# Neural-network predictions for possibly hypothetical materials (not simulated directly)

With ML-r²SCAN+rVV10, we obtain for amorphous Mg68Zn25Hf7 oxide (remark: a learned potential made the glass) a Young's modulus of 119 GPa.
With ML-r²SCAN+rVV10, we obtain for amorphous Ge15Sn10Se75 (remark: a learned potential made the glass) a formation energy of -0.2 eV/atom.
Calculations on Bi3WO6Cl3 (P63/m) with ML-r²SCAN+rVV10 yield a bulk modulus of 67 GPa.
Calculations on NdAuAl (Pnma) with ML-r2SCAN yield a shear modulus of 36 GPa.
Calculations on I4/mcm Ta2Si(101) on Cmcm CaSO4(010) with ML-r²SCAN+rVV10 (remark: this method failed a lab check) yield a work of separation of 0.7 J/m².
With ML-HSE06, we obtain for F3 Ir1 Sn3(01-12) surface (R-3c) (from the bulk band edges) an ionization energy of 5.0 eV.
Calculations on Ba2ZnN2(101) (I4/mmm)/Si2CN4(100) (Aea2) with ML-r²SCAN+rVV10 with HSE06 band edges yield a valence offset (film less substrate) of 2.4 eV.
With ML-r2SCAN, we obtain for Te1 Zr2(0001) surface (P-3m1) a work function of 4.5 eV.
With ML-r2SCAN, we obtain for F6 Ge1 H1 Li1 (P-1) a hole mass of 15 m_e.
Calculations on C3 Ca3 N3 Rh1 (P63/m) with ML-HSE06 yield an electronic permittivity of 5.5.
With ML-r2SCAN, we obtain for Te in Al at 650 K a free energy of segregation to grain boundaries of -1.1 eV.
Calculations on amorphous silicon magnesium oxynitride (Mg/(Si+Mg) = 0.24, N/(N+O) = 0.34) with ML-HSE06 (remark: a learned potential made the glass) yield an estimated gap with tail states of 4.4 eV.
With ML-r2SCAN, we obtain for Nd1 Pd2 Si1(011) surface (Pnma) a surface energy of 1.3 J/m².
With ML-r2SCAN, we obtain for Ca3Ga2As4 (C2/c) (remark: without LO-TO splitting) a highest zone-center phonon of 273 cm⁻¹.
Calculations on TaV5Sn2 (P-4m2) with ML-r2SCAN yield a plasma frequency of 1.7 eV.
With ML-r²SCAN+U+rVV10, we obtain for Mn5 O12 Pb2 (P-1) a bulk modulus of 73 GPa.
With ML-r2SCAN, we obtain for the (001) face of Y2GeO5 (yttrium oxyorthogermanate) (Pnma) a surface energy of 1.2 J/m².
With ML-r²SCAN+D4, we obtain for As3 Cu1 Ni4 Y2(112) surface (P-4m2) a surface energy of 1.3 J/m².
Calculations on Ag1 Mg3 Pd1 Pt5 (P4mm) with ML-r2SCAN yield a phonon-limited resistivity at 300 K of 7 μΩ cm.
Calculations on Zn2Al2O5 (Pna21) with ML-r2SCAN yield a shear modulus of 67 GPa.
Calculations on Ga10 Ni15 Pd2 Pt3 Y10 (R-3m) with ML-r2SCAN yield an estimated band gap of 0.0 eV.
Calculations on Cr1 Ge2(012) surface (F222) with ML-r2SCAN yield a work function of 4.4 eV.
Calculations on a film of WN(0001) (P-6m2) on Cu3VSe4(110) (P-43m) with ML-r²SCAN+rVV10 (remark: this method failed a lab check) yield a work of separation of 2.4 J/m².
Calculations on Cl2 F1 O1 P1(100) surface (P21/c) with ML-r²SCAN+rVV10 yield an ionization energy of 8.2 eV.
With ML-DD-RSH-CAM, we obtain for the Co_Mg defect in Ca3 Mg1 O4 (Cmmm) (remark: further charges may be stable) a transition level above valence band (0/-1) of 5.5 eV.
Calculations on the H_i defect in Au2 F8 Zn1 (P21/c) with ML-r²SCAN with HSE06 band edges (remark: further charges may be stable) yield a transition level above valence band (0/-1) of 3.5 eV.
With ML-r²SCAN+rVV10, we obtain for In1 K2 P2 S7 (P-1) a hole mass of 2.6 m_e.
With ML-r²SCAN+rVV10, we obtain for C1 Fe3 Ti1(111) surface (Pm-3m) a work function of 4.9 eV.
With ML-r²SCAN+rVV10, we obtain for a film of Ta4AlC3(0001) (P63/mmc) on SrAgP(10-12) (P63/mmc) (remark: this method failed a lab check) a work of separation of 2.5 J/m².
Calculations on a film of Zr2Rh on F-terminated diamond(001) with ML-r²SCAN with HSE06 band edges (remark: this method failed a lab check) yield an electron barrier of 0.4 eV.
Calculations on Bi1 Li1 Se1 Sr2 (R-3c) with ML-r²SCAN+rVV10 yield a hole mass of 0.4 m_e.
With ML-HSE06, we obtain for a-Si0.72Y0.28O1.86 (remark: a learned potential made the glass) an estimated gap with tail states of 5.9 eV.